the VFe/a-HfO$_{2}$ interface was studied in ML-r2SCAN meta-GGA (remark: a learned potential made the glass; this method failed a lab check), where its gate electrode EWF equals 3.86 eV. Mg3Ni on amorphous ZrO2 was studied in ML-r2SCAN meta-GGA (remark: a learned potential made the glass; this method failed a lab check), where its gate electrode EWF equals 3.52 eV. Within ML-r2SCAN meta-GGA, the crystalline YZrC$_{2}$/a-Al$_{2}$O$_{3}$ interface, interfacial oxygen 7 nm⁻² (remark: a learned potential made the glass; this method failed a lab check) is found to have a gate electrode EWF of 4.18 eV. the largely disordered BaRe/a-HfO$_{2}$ interface, interfacial oxygen 2 nm⁻² was studied in ML-r2SCAN meta-GGA (remark: a learned potential made the glass; this method failed a lab check), where its gate electrode EWF equals 3.23 eV. the crystalline Hf$_{3}$RuN$_{4}$/a-HfO$_{2}$ interface was studied in ML-r2SCAN meta-GGA (remark: a learned potential made the glass; this method failed a lab check), where its gate electrode EWF equals 4.03 eV. the Al$_{3}$Ag/a-ZrO$_{2}$ interface, interfacial oxygen 2 nm⁻² was studied in ML-r2SCAN meta-GGA (remark: a learned potential made the glass; this method failed a lab check), where its gate electrode EWF equals 3.57 eV. the largely disordered SrPt/a-Al$_{2}$O$_{3}$ interface was studied in ML-r2SCAN meta-GGA (remark: a learned potential made the glass; this method failed a lab check), where its gate electrode EWF equals 3.28 eV. the crystalline Sc$_{3}$Zr/a-ZrO$_{2}$ interface, interfacial oxygen 7 nm⁻² was studied in ML-r2SCAN meta-GGA (remark: a learned potential made the glass; this method failed a lab check), where its gate electrode EWF equals 3.44 eV. largely disordered MgZn on amorphous SiO2 was studied in ML-r2SCAN meta-GGA (remark: a learned potential made the glass; this method failed a lab check), where its gate electrode EWF equals 3.43 eV. Within ML-r2SCAN meta-GGA, the crystalline AlW/a-SiO$_{2}$ interface (remark: a learned potential made the glass; this method failed a lab check) is found to have a gate electrode EWF of 4.00 eV. Within ML-r2SCAN meta-GGA, the Ni$_{3}$Ta/a-Al$_{2}$O$_{3}$ interface (remark: a learned potential made the glass; this method failed a lab check) is found to have a gate electrode EWF of 4.23 eV. Within ML-r2SCAN meta-GGA, the LuSi$_{3}$/a-ZrO$_{2}$ interface (remark: a learned potential made the glass; this method failed a lab check) is found to have a gate electrode EWF of 3.77 eV. Within ML-r2SCAN meta-GGA, crystalline Mo3CoC4 on amorphous ZrO2 (remark: a learned potential made the glass; this method failed a lab check) is found to have a gate electrode EWF of 4.21 eV. the GaTi/a-ZrO$_{2}$ interface, interfacial oxygen 2 nm⁻² was studied in ML-r2SCAN meta-GGA (remark: a learned potential made the glass; this method failed a lab check), where its gate electrode EWF equals 3.91 eV. Within ML-r2SCAN meta-GGA, the largely disordered Zr$_{3}$Zn/a-HfO$_{2}$ interface, interfacial oxygen 2 nm⁻² (remark: a learned potential made the glass; this method failed a lab check) is found to have a gate electrode EWF of 3.60 eV. Within ML-r2SCAN meta-GGA, the crystalline tantalum carbide/a-HfSiO$_{4}$ interface (remark: a learned potential made the glass; this method failed a lab check) is found to have a gate electrode EWF of 4.24 eV. the largely disordered AlHf/a-HfO$_{2}$ interface was studied in ML-r2SCAN meta-GGA (remark: a learned potential made the glass; this method failed a lab check), where its gate electrode EWF equals 3.60 eV. Within ML-r2SCAN meta-GGA, the Mg$_{3}$Pd/a-HfSiO$_{4}$ interface (remark: a learned potential made the glass; this method failed a lab check) is found to have a gate electrode EWF of 3.71 eV. Within ML-r2SCAN meta-GGA, the Sc$_{3}$Hf/a-HfO$_{2}$ interface, interfacial oxygen 4.5 nm⁻² (remark: a learned potential made the glass; this method failed a lab check) is found to have a gate electrode EWF of 3.39 eV. the crystalline MoRe/a-ZrO$_{2}$ interface, interfacial oxygen 4.5 nm⁻² was studied in ML-r2SCAN meta-GGA (remark: a learned potential made the glass; this method failed a lab check), where its gate electrode EWF equals 4.46 eV. Within ML-r2SCAN meta-GGA, the crystalline Mo$_{3}$Ru/a-Al$_{2}$O$_{3}$ interface (remark: a learned potential made the glass; this method failed a lab check) is found to have a gate electrode EWF of 4.35 eV. Within ML-r2SCAN meta-GGA, the largely disordered IrSr/a-Al$_{2}$O$_{3}$ interface (remark: a learned potential made the glass; this method failed a lab check) is found to have a gate electrode EWF of 3.27 eV. Within ML-r2SCAN meta-GGA, the Mn$_{3}$Ta/a-SiO$_{2}$ interface (remark: a learned potential made the glass; this method failed a lab check) is found to have a gate electrode EWF of 4.12 eV. TaNb on amorphous HfO2 was studied in ML-r2SCAN meta-GGA (remark: a learned potential made the glass; this method failed a lab check), where its gate electrode EWF equals 3.74 eV.